# Approximate values from a learned model for materials that may not exist (not calculations)

Ca2Tb2Mg13Co2Ag12 in Amm2
functional: ML-r²SCAN
formation energy per atom: -0.2 eV atom⁻¹

tetragonal OsGaCo2O6 in #126
functional: ML-r2SCAN+U
formation energy per atom: -1.4 eV atom⁻¹

monoclinic ScLa2H3S3 in #5
functional: ML-r2SCANh
formation energy per atom: -1.8 eV atom⁻¹

La3Ge2Si2 in P1
functional: ML-r²SCAN
formation energy per atom: -0.8 eV atom⁻¹

trigonal AlNdK5H3F8 in #143
functional: ML-r²SCAN
formation energy per atom: -2.7 eV atom⁻¹

rhombohedral SnBaS2 in #166
functional: ML-r²SCAN
formation energy per atom: -1.4 eV atom⁻¹

orthorhombic ZnPdFe in #62
functional: ML-r²SCAN
formation energy per atom: -0.2 eV atom⁻¹

LuRhGe2 in Immm
functional: ML-r2SCAN+rVV10
formation energy per atom: -0.8 eV atom⁻¹